Surrogate-model predictions

4H-SiC, Na_Si-Be_i complex; estimated HSE06; complex binding energy for total charge -1: 4.25 eV
bixbyite Sc2O3, Mo in interstitial configuration in charge state +3; surrogate r2SCAN; energy barrier for diffusion (excluding formation): 2.32 eV
bixbyite In2O3, Ta replacing an In atom next to the In vacancy; ML-estimated HSE06; binding energy (positive if they attract) (Fermi level at the conduction band's bottom): 2.79 eV
zinc-blende InP, B substituting for In next to a B atom occupying an In site; estimated HSE06; E_B (neutral): -0.24 eV
wurtzite GaN (space group P63mc), nearest-neighbour configuration of the Sr-on-Ga substitution and one Ba atom in place of a host Ga atom; ML-HSE06 (remark: shallow levels aren't counted); distance of the 0/-1 level below the conduction band: 2.23 eV
wurtzite ZnO (space group P63mc), carbon in place of one oxygen atom next to fluorine replacing an oxygen atom; estimated HSE06 (remark: shallow levels aren't counted); transition level for +5/+3 relative to the VBM: 0.01 eV
h-BN (space group P63/mmc), complex of N occupying one B site and an extra Co atom between lattice sites at nearest-neighbour separation; surrogate HSE06 (remark: shallow levels aren't counted); transition level for +1/0 relative to the VBM: 3.55 eV
WSe2 (space group P63/mmc), Fe migration by the interstitial mechanism, bulk 2H, charge +1; ML-predicted HSE06; migration barrier: 0.8 eV
α-quartz SiO2, nearest-neighbour configuration of the Si monovacancy and the Fe_i defect; estimated HSE06; binding energy (positive if they attract) (between neutral defects): 5.64 eV
zinc-blende SiGe, complex of Sn on the Ge site and an O interstitial, an ordered alloy; ML-estimated HSE06; E_B (neutral): 0.02 eV
rutile GeO2, first-neighbour pair formed by Cu occupying one Ge site and Ni substituting for Ge; estimated HSE06; binding energy (positive if they attract) (Fermi level at the valence band's top): 0.62 eV
antiferrodistortive SrTiO3, nearest-neighbour configuration of substitutional Ca on the Sr site and the Te_O substitutional defect; surrogate HSE06 (remark: shallow levels aren't counted); +2/0 charge-state transition energy above the VBM: 1.52 eV
wurtzite BeO, Cu_i-Li_i complex; ML-HSE06; defect-pair binding energy for Cu_i(-1) + Li_i(0) → Cu_i–Li_i(-1): 2.02 eV
beta-silicon nitride (space group P63/m), defect pair of an Y-for-Si substitution and interstitial vanadium; estimated HSE06; binding energy (positive if they attract) (Y_Si(-1) + vanadium_i(+1) → Y_Si–vanadium_i(0)): 1.13 eV
monoclinic HfO2, complex of C at an O site and Cu in place of one Hf atom; surrogate HSE06 (remark: shallow levels aren't counted); -4/-5 thermodynamic level (from VBM): 4.32 eV
Si2N2O (space group Cmc21), Zn on Si's site next to interstitial K; estimated HSE06; binding energy of the -1 complex: 2.02 eV
cubic Y2O3, extra H atom between lattice sites and one C atom in an interstitial position on neighbouring sites; ML-predicted HSE06 (remark: shallow levels aren't counted); energy of the -1/-3 transition above the valence band top: 4.53 eV
zircon, ZrSiO4, +4 state of mobile interstitial Hf; estimated HSE06; kinetic barrier to long-range diffusion: 1.16 eV
diamond cubic Si (space group Fd-3m), extra, interstitial Mn atom beside a H atom at an interstitial site; estimated HSE06 (remark: shallow levels aren't counted); +1/0 thermodynamic level (from VBM): 0.67 eV
rutile TiO2 (space group P42/mnm), nearest-neighbor pair of a Re atom occupying a Ti site and a F atom occupying an O site; ML-HSE06 (remark: shallow levels aren't counted); ε(+2/+1) above the valence band maximum: 2.84 eV
CaF2 (space group Fm-3m), P on F's site next to Te on F's site; ML-predicted HSE06; fixed-charge binding energy (q = -2): 0.87 eV
θ-Al2O3, Mg on interstitial sites in the 0 charge state; ML-predicted r2SCAN; migration barrier: 0.64 eV
ZnS (space group F-43m), migration of interstitial Ti, zinc-blende, charge +1; surrogate HSE06; hopping barrier for long-range diffusion: 1.34 eV
Nb (space group Im-3m), vacancy-mediated Br diffusion, bcc, on Nb's site, paired with a vacancy of Nb; ML-estimated r2SCAN; migration barrier: 1.12 eV
2H-WS2 (space group P63/mmc), Co interstitial immediately neighbouring the Si_W substitutional defect; ML-predicted HSE06; pair binding energy for a Fermi level at the conduction band's bottom: 1.1 eV
red copper oxide (space group Pn-3m), vanadium interstitial migration, cuprite, 5+ charge state; surrogate HSE06; migration barrier: 1.15 eV
CoSi2, Lu_Si + V_Si complex, fluorite-type; ML-predicted r2SCAN; migration barrier: 2.35 eV
zinc-blende ZnTe, He atom at an interstitial site, q = 0; surrogate r2SCAN; energy barrier for diffusion (excluding formation): 0.61 eV
zinc-blende GaAs, extra, interstitial Cu atom beside a Ti atom occupying a Ga site; ML-HSE06; complex binding energy, Ti_Ga(0) + Cu_i(+1) → Ti_Ga–Cu_i(+1): 0.23 eV
hafnon (HfSiO4), complex of a silver atom occupying a silicon site and aluminum at a hafnium site; ML-HSE06; energy released by the reaction Ag_Si(-3) + Al_Hf(-1) → Ag_Si–Al_Hf(-4): -0.55 eV
Ge, Ga interstitial in the +3 charge state, diamond-cubic; ML-predicted r2SCAN; kinetic barrier to long-range diffusion: 0.83 eV
hexagonal La2O3, B on La's site next to N on O's site; estimated HSE06; binding energy (positive if they attract) (Fermi level at mid-gap): 0.52 eV